Within ML-HSE06, on the structure from r²SCAN+U+rVV10, Mn3Fe4As6O24 (space group P-1, triclinic) is found to have a high-frequency dielectric constant of 3.7.

Within ML-DFT (r2SCAN), KScHBP2O9 (space group P-1, triclinic) is found to have a high-frequency dielectric constant of 2.6.

NiFeAs4O8 (space group P-4b2) was studied in ML-r²SCAN+U and HSE06, where its high-frequency dielectric constant equals 3.9.

Within ML-r²SCAN+U and HSE06, LiBaFeF6 (space group P312, trigonal) is found to have a high-frequency dielectric constant of 2.1.

K2LiAgF6 (space group Fm-3m) was studied in ML-r²SCAN and HSE06, where its high-frequency dielectric constant equals 2.6.

Sr3BeSe4 (space group Pmn21, orthorhombic) was studied in ML-DFT (r2SCAN), where its r2SCAN high-frequency relative permittivity equals 4.8.

Rb2CuTaSe4 (space group Fddd) was studied in ML-hybrid DFT (HSE06), where its high-frequency dielectric constant equals 4.3.

Within ML-DFT (r2SCAN), RhSbS (space group P213, cubic) is found to have a r2SCAN high-frequency relative permittivity of 18.

Within ML-DFT (r2SCAN), Rb2Sc(HAsO3)2Cl (space group P-3m1, trigonal) is found to have a high-frequency dielectric constant of 2.8.

Within ML-r²SCAN and r²SCAN+rVV10, Ba3InAs3 (space group Pnma, orthorhombic) is found to have a high-frequency dielectric constant of 9.

Within ML-DFT (r2SCAN), RbSr2NF2 (space group P-3m1, trigonal) is found to have a r2SCAN high-frequency relative permittivity of 3.5.

Within ML-DFT (r2SCAN), Ba7CaNb4Mo2O24 (space group R3m, rhombohedral) is found to have a r2SCAN high-frequency relative permittivity of 4.6.